Approximate values from a learned model for real and hypothetical materials (not calculations)

## Li2TaAsSe6 [P1], Fe on Ta's site
ML-DD-RSH-CAM results
remark: further charges may be stable
transition level above valence band (+1/0): 0.1 eV